# ML estimates for known or invented materials (not first-principles results)

| crystal | symmetry | functional | predicted energy band gap [eV] |
|---|---|---|---|
| tetragonal As4 La5 N1 | I4, no. 79 | ML-hybrid DFT (HSE06) | 0.18 |
| GdCrNi4 | Pbam | ML-hybrid DFT (HSE06) | 0.00 |
| hexagonal Ag1 F2 K1 | P63/mmc, no. 194 | ML-hybrid DFT (HSE06) | 3.69 |
| orthorhombic Cu3 Fe1 Ir2 Zn2 | Imm2, no. 44 | ML-hybrid DFT (HSE06) | 0.00 |
| CrMo2F10 | C2/c | ML-hybrid DFT (HSE06) | 2.02 |
| Zn3In6Ga3Ni10Ir6 | Cmcm | ML-hybrid DFT (HSE06) | 0.00 |
| triclinic Ca1 Sb4 Se7 | P1, no. 1 | ML-hybrid DFT (HSE06) | 1.14 |
| tetragonal B2 C2 Ca1 | P4/mbm, no. 127 | ML-hybrid DFT (HSE06) | 0.66 |